Output of a DFT surrogate for possibly hypothetical materials (not first-principles results):

[ML-HSE06] RbF3 (C2/c): predicted band gap = 4.23 eV
[ML-RPBE] As3SiZr2 (P-4m2, no. 115), (001) slab: hydrogen adsorption energy calculated with the RPBE functional = -0.29 eV
[ML-r2SCAN] NiS2 (I4/mcm, no. 140), Va_Ni^0, at the Ni-rich extreme: energy of formation = 1.00 eV
[ML-r2SCAN] La4Cd3Si5 (P63/mmc), (11-22) surface: work function Φ = 3.49 eV
[ML-r2SCAN+rVV10] As2BaSn (I4/mcm, no. 140), Va_Ba^0, at the Ba-rich extreme: energy of formation = 4.54 eV
[ML-r2SCAN] F6MgSn (P312, no. 149): formation enthalpy = -3.16 eV/atom
[ML-r2SCAN with HSE06 band edges] AlSb (110) with an OsB2 overlayer (remark: this method failed a lab check): electron Schottky barrier = 0.79 eV
[ML-r2SCAN] LaO20Pb9 (P1, no. 1): shear modulus of elasticity = 42.3 GPa
[ML-r2SCAN] Cs3TlNi2Te3S (P21), (001) surface, from the bulk band edges: ionisation energy = 2.79 eV
[ML-r2SCAN+rVV10] GeO5TiZn (P-1, no. 2): formation enthalpy = -2.37 eV/atom
[ML-PBEsol] NaMgScWO6 (R3): shear modulus of elasticity = 73 GPa
[ML-r2SCAN with HSE06's shift] amorphous Al27Si5.8La5Mg3.7O48.5N9.9 (remark: a learned potential made the glass; this method failed a lab check): predicted optical gap E_opt from Tauc extrapolation = 5.28 eV
[ML-r2SCAN] Li2O4SiSr (P6_3cm, no. 185), at T = 300 K: lattice contribution to thermal conductivity in the isotopically pure limit = 3.10 W/mK
[ML-r2SCAN+rVV10] Sn (101)/monolayer ZrS2: rigid work of separation = 0.47 J m-2
[ML-r2SCAN] amorphous silicon tantalum yttrium oxide (Si0.49Ta0.27Y0.24O2.015) (remark: a learned potential made the glass): predicted band gap including tail states = 4.06 eV
[ML-r2SCAN] As3B4Fe2N5P2Zr3 (I4/mmm, no. 139): bulk modulus B = 132 GPa
[ML-r2SCAN] O7Sr2V2 (Cmc2_1, no. 36), (130) slab: ionisation energy = 6.05 eV
[ML-r2SCAN with HSE06's shift] amorphous hafnium zirconium aluminum oxide (Hf0.69Zr0.16Al0.15O1.925) (remark: a learned potential made the glass; this method failed a lab check): predicted optical gap E_opt from Tauc extrapolation = 5.39 eV
[ML-PBEsol] Ba2MgMn2MoN12Ti6 (P-1, no. 2): bulk modulus B = 175 GPa
[ML-HSE06 with spin–orbit coupling] In0.8125Ga0.1875As0.875Sb0.125/In0.375Al0.625As0.8125Sb0.1875 on GaSb(110) (remark: this method failed a lab check): electron barrier from In0.8125Ga0.1875As0.875Sb0.125 into In0.375Al0.625As0.8125Sb0.1875 = 0.62 eV
[ML-r2SCAN] Ga2AsP (110) with a WIr3 overlayer: areal energy density of the interface = 1.24 J m-2
[ML-HSE06 with spin–orbit coupling] AlAs/AlP0.375Sb0.625 heterojunction grown on InAs(001) (remark: this method failed a lab check): electron barrier from AlAs into AlP0.375Sb0.625 = 0.17 eV
[ML-r2SCAN] Nb3NiSi2 (I4/mmm, no. 139): Drude plasma frequency = 2.84 eV
[ML-r2SCAN] BeGeP2 (Pna2_1, no. 33), (010) slab: surface formation energy = 1.01 J m-2
[ML-r2SCAN+rVV10] monolayer Bi2Se3 on Ru(10-10): rigid work of separation = 4.36 J m-2
[ML-r2SCAN] Ca2CoGe2S7 (P-42_1m, no. 113), (101) slab: ionisation energy = 5.44 eV
[ML-HSE06 with spin–orbit coupling] Al0.1875Ga0.8125N/In0.0625Al0.1875Ga0.75N heterojunction grown on ZnO(10−10) (remark: this method failed a lab check): hole barrier from Al0.1875Ga0.8125N into In0.0625Al0.1875Ga0.75N = -0.05 eV
[ML-r2SCAN+U and HSE06] FeO12Si4Sr2Zn (C2, no. 5): total (electronic + ionic) dielectric constant = 8.8
[ML-r2SCAN] AlGaSb2 (110) with a LaSi2 overlayer: areal energy density of the interface = 0.02 J m-2
[ML-r2SCAN] NbNi3 on Si(001): areal energy density of the interface = 0.06 J m-2
[ML-r2SCAN] Cd8Nb5O28Os3 (R-3m, no. 166): effective mass of a hole (m*_h) = 3.4 m0
[ML-r2SCAN] amorphous Sn69Al21Si10 oxynitride with 50% N (remark: a learned potential made the glass): static dielectric constant ε_0 = 18.5